Estimates, from a fitted model

# ML-estimated longitudinal velocity [km/s]; ML-estimated volume per atom [Å^3]; ML-estimated formation enthalpy [eV/atom]
Ca2C (R-3m, no. 166): 5.7 23.1 -0.19
LuPdS: 4.2 18.11 -1.40
ScCO3: 7.9 10.76 -2.67
MnGeAsP: 4.7 20.2 -0.23
Cu2.88Tl0.12SbSe4: 3.8 22.9 -0.23
Na6BiSe: 3.3 28.1 -0.68
Cl0.15H1.85: 2.8 12.31 0.07
Ti2AlO: 7.8 13.02 -1.62
F2: 2.5 15.15 -0.22
Pr6AlAsS3O10: 5.4 16.74 -3.13
BaTb2FeO5 (Pnma): 5.3 14.12 -3.17
ZrFeW: 4.9 16.29 -0.15
BaMoH4O6: 3.9 12.13 -1.78
Ba4Sb2Te: 3.2 41.0 -1.39
CrPd3: 4.8 14.49 -0.11
TaSnTe2: 3.2 27.3 -0.44
Sr3Sb2: 3.6 36.7 -1.14
Fe2(ClO4)3 (R-3, no. 148): 4.5 13.75 -0.49
PtNBr: 2.8 19.92 0.12
Sc0.75Zr0.25: 5.3 24.2 -0.13
TmBiCd (F-43m, no. 216): 3.2 27.8 -0.55
CaFe2As1.83P0.17: 4.4 16.94 -0.60
ZrMoOs: 5.3 17.15 -0.33
GdFeB4: 7.5 9.88 -0.61